Estimates from a network trained on simulations:

With ML-r2SCAN+rVV10, we obtain for ScPd3(100) (Pm-3m)/Ge(100) (Fd-3m) (remark: this method failed a lab check) an interfacial work of separation of 3.00 J/m2.
With ML-HSE06, we obtain for CdSe (Ama2) a predicted electronic band gap of 1.54 eV.
With ML-r2SCAN+rVV10, we obtain for TcCd8Mg7Se8S8 (R3m) an incompressibility of 58 GPa.
Calculations on S on As's site in Sr2Zn2As3 (C2/m) with ML-DD-RSH-CAM (remark: further charges may be stable) yield a (+1/0) thermodynamic transition level above the valence band edge of 0.63 eV.
With ML-HSE06, we obtain for Si3Sb8As4Se24 (P-1) a predicted electronic band gap of 1.67 eV.
Calculations on Sn-doped hcp-Co at 550 K with ML-r²SCAN yield a GB segregation free energy of -0.57 eV.
Calculations on the (023) surface of Li6MgTe4 (Cmcm) with an ML model of the study of adsorption in HSE06+D4 (starting from r2SCAN+rVV10's structures) yield a CO adsorption energy (HSE06+D4) of -0.41 eV.
Calculations on InSc8ZrF (P-1) with ML-r²SCAN yield a predicted electronic band gap of 0.00 eV.
With ML-r²SCAN, we obtain for Sb2Ni3P (C2/c) a ρ(300 K) of 27.5 μΩ·cm.
Calculations on InSr4P (C2/c) with ML-r²SCAN yield a predicted electronic band gap of 0.00 eV.
Calculations on WIr on N-terminated diamond(001) with ML-r2SCAN with HSE06 band edges (remark: this method failed a lab check) yield a φBn of 3.36 eV.
Calculations on the Ge0.7Ca0.3O1.7/4H-SiC interface with ML-r2SCAN with hybrid band edges (remark: a learned potential made the glass; this method failed a lab check) yield an electron injection barrier of 0.05 eV.
With ML-r²SCAN, we obtain for a (130)-oriented surface of Mg3Er4C2 (Cmmm) a specific surface energy of 1.04 J/m2.
With ML-r2SCAN+rVV10, we obtain for P4/mmm FePt(001) on Pm-3m KNiF3(100) (remark: this method failed a lab check) an interfacial work of separation of 1.62 J/m2.
With ML-r2SCAN with HSE06 band edges, we obtain for the point defect Tl(Y) in W2TlLu2YO11 (Pnnm) (in the growth regime where the defect forms most readily) (remark: further charges may be stable) a formation energy (EF = Eg/2) of 0.95 eV.
With ML-r²SCAN, we obtain for Co3Na3Ge4O14 (Cm) an average LTC at room temperature excluding isotope scattering, from r2SCAN Boltzmann transport calculations of 8.2 W/(m·K).
With ML-r²SCAN, we obtain for LaCo2Ge2 (I4/mmm) (remark: without LO-TO splitting) a top zone-centre optical mode of 260 cm⁻¹.
With ML-r2SCAN+rVV10, we obtain for amorphous Si0.706N0.294:H (32 at.% H, 2.066 g/cc) (remark: a learned potential made the glass) an energy of formation ΔEf of -0.26 eV per atom.
Calculations on a (010)-oriented surface of ZnMg3O4 (Pmn21) (from the bulk band edges) with ML-HSE06 yield an ionization energy of 7.09 eV.
With ML-r²SCAN, we obtain for ErNb2C2 (Pnma) (remark: 4f levels left out) a predicted electronic band gap of 0.00 eV.
With an ML model of an optimally tuned hybrid with spin-orbit coupling, we obtain for ScYP2 (C2/m) a predicted electronic band gap of 0.44 eV.
Calculations on amorphous germanium phosphorus strontium oxide (Ge0.57P0.24Sr0.19O1.93) with ML-r2SCAN with HSE06's shift (remark: a learned potential made the glass; this method failed a lab check) yield a predicted E_Tauc of 5.08 eV.
Calculations on amorphous zirconium tantalum lanthanum oxide (Zr0.44Ta0.36La0.2O2.08) with ML-r2SCAN with HSE06's shift (remark: a learned potential made the glass; this method failed a lab check) yield a predicted E_Tauc of 4.96 eV.
Calculations on Pt(111)/single-layer GaS with ML-r2SCAN+rVV10 with HSE06 band edges (remark: this method failed a lab check) yield a φBn of 1.12 eV.